Machine-learning estimates, not calculations

At the ML-HSE06 level, a substitutional Pd impurity paired with a substitutional S impurity (PdGe–SGe) in diamond-cubic germanium [No. 227] shows a binding energy (positive if they attract) (Pd_Ge(0) + S_Ge(+1) → Pd_Ge–S_Ge(+1)) of 1.29 eV. At the estimated HSE06 level, Be on Hf's site next to interstitial F in HfO2 [Pca21] (remark: shallow levels aren't counted) shows a transition level above valence band (0/-1) of 1.36 eV. At the surrogate HSE06 level, substitutional Se on the O site paired with N at an interstitial site (Se(O)–Nᵢ) in α-quartz silica shows a binding energy (positive if they attract) (Se_O(0) + N_i(+1) → Se_O–N_i(+1)) of 1.25 eV. At the estimated r2SCAN level, O-vacancy-assisted migration of O-site As in SnO (tin monoxide) [No. 129] (tetragonal, 1- charge state) shows a migration barrier of 2.22 eV. According to ML-HSE06, Ge on W's site next to La on W's site in 2H-WSe2 [P63/mmc] (remark: shallow levels aren't counted) has a transition level above valence band (-2/-3) of 1.32 eV. According to ML-estimated HSE06, interstitial Mo (Moᵢ) diffusion in ZnO (zinc oxide) [No. 186] (wurtzite, neutral charge state) has a migration barrier of 1.38 eV. According to ML-HSE06, a vacancy of Zr next to interstitial Li in monoclinic ZrO2 [P21/c] (remark: shallow levels aren't counted) has a transition level above valence band (-1/-3) of 1.74 eV. According to ML-HSE06, substitutional Fe on the Al site paired with substitutional Na on the Al site (FeAl–NaAl) in wurtzite aluminum nitride has a binding energy (positive if they attract) (between neutral defects) of 0.5 eV.